Learned estimates of DFT results for known or invented materials (not calculations)

[ML-r2SCAN+rVV10] amorphous Si–K–O–N (34.3 at.% Si, 4.2 at.% K, 43 at.% O and 18.4 at.% N) (remark: a learned potential made the glass): Young's modulus E = 92 GPa
[ML-r2SCAN with HSE06 band edges] hexagonal GaP (gallium(III) phosphide) (P6₃mc, #186), Mg substituting for P (Mg_P), at the chemical potential limit most favorable to the defect (remark: further charges may be stable): energy of defect formation with the Fermi level at the gap centre = 2.70 eV
[ML-r2SCAN+rVV10] orthorhombic Be₂Cd₂₁Hg₈Se₃₁ (Pmn2₁, #31), evaluated at temperature T = 300 K: lattice thermal conductivity κ_pure of isotopically pure material = 0.64 W/m·K
[ML-r2SCAN+U+rVV10] hexagonal NAg₄Ti(C₂O₄)₂·2H₂O (P6₄22, #181): m_h* = 6.9 m0
[ML-r2SCAN] orthorhombic Mg₂TaSiAsOs₂W (P2₁2₁2₁, #19): average electron effective mass = 0.63 m0
[ML-r2SCAN] hexagonal Ti (titanium) (P6₃/mmc, #194), dilute Se solute: solution energy E_sol (elemental solute reference) = -1.10 eV
[ML-r2SCAN+rVV10 with HSE06 band edges] TiO(201)/B₆O(01-12) (remark: this method failed a lab check): n-type barrier height = 1.05 eV
[ML-r2SCAN] ZrO₂–crystalline V₃Ta interface, with 4.5 O/nm² at the interface (remark: a learned potential made the glass; this method failed a lab check): EWF = 3.75 eV
[ML-r2SCAN+rVV10] amorphous Si–Ta–O–N (25 at.% Si, 8.8 at.% Ta, 54.2 at.% O and 11.9 at.% N) (remark: a learned potential made the glass): formation energy per atom (E_form) = -2.56 eV atom⁻¹
[ML-DD-RSH-CAM] triclinic Hf₇SiO₁₆ (P-1, #2), P substituting for Si (P_Si) (remark: further charges may be stable): (+/0) level relative to the valence band maximum = 5.86 eV
[ML-PBEsol] orthorhombic SrZr₃CS₅ (Amm2, #38): formation energy per atom = -1.57 eV atom⁻¹
[ML-r2SCAN+rVV10 with HSE06 band edges] PrMg(100)/Fe₃Al₂Si₃(001) (remark: this method failed a lab check; 4f levels left out): n-type barrier height = 0.83 eV
[ML-r2SCAN] amorphous Si54Sc35Al6Y5 oxide (remark: a learned potential made the glass): estimated gap with tail states = 4.35 eV
[ML-r2SCAN+rVV10] amorphous Ta₁₇.₉Bi₉.₃Te₄.₈O₆₈.₁ (remark: a learned potential made the glass): formation energy per atom (E_form) = -2.39 eV atom⁻¹
[ML-r2SCAN+rVV10 with HSE06 band edges] La(111) on LiNbO3(11−20) (lithium niobate structure): n-type barrier height = 0.58 eV
[ML-r2SCAN] trigonal Cs₂TiSnMo₂O₈(AsO₄)₂ (P3, #143): modulus of rigidity = 16.0 GPa
[ML-PBEsol] hexagonal Sc₃Tb₂Ge₃ (11-22) surface (P6₃/mcm, #193): E_surf = 1.38 J/m2
[ML-r2SCAN+rVV10] Sn(100) in contact with olivine-structured BeAl₂O₄(100) (remark: this method failed a lab check): W_sep = 0.93 J/m2
[ML-r2SCAN with HSE06's shift] amorphous Ti₁₉Nb₉.₈Si₂.₉O₆₈.₃ (remark: a learned potential made the glass; this method failed a lab check): estimated E_g (Tauc) = 4.11 eV
[ML-r2SCAN+rVV10] Sn(100) in contact with β-NaFeO2-structured MgSiN₂(100) (remark: this method failed a lab check): W_sep = 1.25 J/m2
[ML-r2SCAN+rVV10] TiAl₃(101)/Mo₂C(010) (remark: this method failed a lab check): W_sep = 4.55 J/m2
[ML-HSE06] orthorhombic Mg₃Ga₆Si₃As₃P₁₁ (I2₁2₁2₁, #24), missing Si atom (v_Si) (remark: further charges may be stable): (+/0) level relative to the valence band maximum = 0.64 eV
[ML-HSE06] tetragonal Na₂NiC₆ (P4/mmm, #123): static dielectric constant = 7.1
[ML-HSE06] Hf2PtGe2 (P-3m1): estimated band gap E_g = 0.00 eV
[ML-r2SCAN with HSE06 band edges] orthorhombic TiZr₃O₈ (Immm, #71), missing Zr atom (v_Zr) (remark: further charges may be stable): (+/0) level relative to the valence band maximum = 1.11 eV
[ML-HSE06] HfSiO4 (I41/amd), Al on Hf's site (remark: further charges may be stable): (0/−) level relative to the valence band maximum = 0.71 eV
[ML-r2SCAN+rVV10] hexagonal HfAl₂Tl₂Au₂S₇ (P6₃mc, #186) (remark: without LO-TO splitting): highest optical phonon frequency at Γ = 509 cm⁻¹
[ML-r2SCAN] amorphous NbSiB (atomic ratio Nb:Si:B = 22:54:24) (remark: a learned potential made the glass): density = 5.05 g/cc
[ML-r2SCAN+rVV10] bilayer Na3TeO3(OH) (remark: this method failed a lab check): work of separation W_sep = 0.332 J/m2
[ML-r2SCAN] ZrO₂–TlW interface, with 4.5 O/nm² at the interface (remark: a learned potential made the glass): unrelaxed interfacial separation energy per unit area = 1.99 J/m2
[ML-r2SCAN] orthorhombic BaMg₂Rh (010) surface (Pnma, #62): WF = 2.74 eV
[ML-HSE06] La4FeY3O12 (P21): high-frequency dielectric constant ε_∞ = 4.05